Surrogate-model predictions

With surrogate DFT-HSE06, we obtain for the vanadium interstitial next to the H interstitial in monoclinic hafnium oxide (space group No. 14) a binding energy (H_{i}^• + vanadium_{i}^• ⇌ (H_{i}-vanadium_{i})^••, positive means attraction) of 0.06 eV.
With ML-HSE06, we obtain for substitutional Ga on the Zn site next to a vacant Zn site in cubic ZnTe a neutral binding energy of 2.43 eV.
Calculations on the 1NN complex of the Ni_i defect with an interstitial Ni atom in diamond with surrogate HSE06 yield an energy gain upon Ni_i(0) + Ni_i(+1) → Ni_i–Ni_i(+1) of 0.75 eV.
With ML-estimated HSE06, we obtain for a missing Si atom paired with a Cr interstitial in silicon an equilibrium binding energy at mid-gap of 2.3 eV.
With estimated HSE06, we obtain for the nearest-neighbour pair of H at an interstitial site and Ni at an interstitial site in α-Al2O3 an energy gain upon H_i(+1) + Ni_i(+3) → H_i–Ni_i(+4) of -1.22 eV.
Calculations on a complex of Ga at a Zr site and a Zn_Hf substitution in HfZrO4 (space group Pc) (an ordered alloy) with ML-predicted HSE06 yield a charge-conserving binding energy for Ga_Zr(0) + Zn_Hf(0) → Ga_Zr–Zn_Hf(0) of 0.91 eV.
Calculations on the 1NN complex of substitutional P on the Ga site with an empty As lattice site in zinc-blende GaAs (space group F-43m) with ML-predicted HSE06 yield a binding energy in the neutral charge state of 1.64 eV.
With surrogate HSE06, we obtain for a nearest-neighbor pair of N replacing an O atom and Cd in place of one Ga atom in monoclinic Ga2O3 a complex binding energy for total charge -1 of -0.12 eV.
Calculations on the Cu_i-Li_i complex in α-GaN with ML-predicted HSE06 yield an equilibrium binding energy at the valence band's top of -0.74 eV.
With surrogate HSE06, we obtain for a nearest-neighbor pair of substitutional Mo on the Y sublattice and Al in place of one Y atom in bixbyite Y2O3 a binding energy for all-neutral constituents of 0.32 eV.
Calculations on substitutional Al on the Si sublattice next to an extra, interstitial F atom in 3C-SiC (space group F-43m) with ML-predicted HSE06 yield a binding energy (positive if they attract) (Fermi level at the valence band's top) of 0.78 eV.
Calculations on a complex of N replacing an O atom and substitutional P on the Cu sublattice in cuprite Cu2O with ML-HSE06 yield a neutral binding energy of 1.74 eV.